Surrogate-model predictions

When P4/mmm CuAu(101) on P63/mmc Os(10-11) is calculated with ML-predicted r²SCAN+rVV10, the interfacial work of separation is 4.22 J/m². When Im-3m Nb(110) on I-42d CuInSe2(110) is calculated with ML-predicted r²SCAN+rVV10 (remark: this method failed a lab check: work of separation), the interfacial work of separation is 2.57 J/m². We ran ML-predicted r²SCAN+rVV10 on Ti$_{4}$O$_{5}$(101) [I4/m]/Ba$_{2}$NF(0001) [R$\bar{3}$m] (remark: this method failed a lab check: work of separation) and found that its interfacial work of separation is 1.49 J/m². When W(110) [Im$\bar{3}$m]/CaSnF$_{6}$(01$\bar{1}$2) [R$\bar{3}$] is calculated with ML-predicted r²SCAN+rVV10 (remark: this method failed a lab check: work of separation), the interfacial work of separation is 0.67 J/m². When P21/m ZrTe3(001) on F-43m GaP(100) is calculated with ML-predicted r²SCAN+rVV10 (remark: this method failed a lab check: work of separation), the interfacial work of separation is 0.41 J/m². When Ag$_{3}$Sn(100) [Pmmn]/In(101) [I4/mmm] is calculated with ML-predicted r²SCAN+rVV10, the interfacial work of separation is 1.27 J/m². When NbGa$_{3}$(001) [I4/mmm]/Fe$_{3}$Si(110) [Fm$\bar{3}$m] is calculated with ML-predicted r²SCAN+rVV10, the interfacial work of separation is 3.48 J/m². We ran ML-predicted r²SCAN+rVV10 on CdTe(110) [F$\bar{4}$3m]/YVO$_{4}$(100) [I4$_{1}$/amd] and found that its interfacial work of separation is 0.53 J/m². When LaMg$_{3}$(110) [Fm$\bar{3}$m]/TaB$_{2}$(10$\bar{1}$2) [P6/mmm] is calculated with ML-predicted r²SCAN+rVV10, the interfacial work of separation is 2.88 J/m². We ran ML-predicted r²SCAN+rVV10 on the Pt(001)–MoSi$_{2}$(001) interface (remark: this method has passed no lab check, and failed one on pairs that react) and found that its interfacial work of separation is 5.25 J/m². We ran ML-predicted r²SCAN+rVV10 on MgAu(110) [Pm$\bar{3}$m]/Ta$_{2}$B(101) [I4/mcm] and found that its interfacial work of separation is 2.88 J/m². When GeO$_{2}$(10$\bar{1}$0) [P3$_{1}$21]/Bi$_{2}$Te$_{2}$Se(0001) [R$\bar{3}$m] is calculated with ML-predicted r²SCAN+rVV10, the interfacial work of separation is 0.62 J/m². We ran ML-predicted r²SCAN+rVV10 on Pm-3m YZn(100) on Pm-3n Cr3Si(100) and found that its interfacial work of separation is 3.43 J/m². We ran ML-predicted r²SCAN+rVV10 on ZrGe$_{2}$(021) [Cmcm]/SrCuAs(11$\bar{2}$0) [P6$_{3}$/mmc] (remark: this method failed a lab check: work of separation) and found that its interfacial work of separation is 1.19 J/m². We ran ML-predicted r²SCAN+rVV10 on the Pt$_{3}$Sn(111)–brookite-structured TiO$_{2}$(001) interface (remark: this method failed a lab check: a work of adhesion's change between two substrates) and found that its interfacial work of separation is 1.08 J/m². When Hf$_{2}$Te(001) [C2/m]/YCuS$_{2}$(101) [Pnma] is calculated with ML-predicted r²SCAN+rVV10 (remark: this method failed a lab check: work of separation), the interfacial work of separation is 0.76 J/m².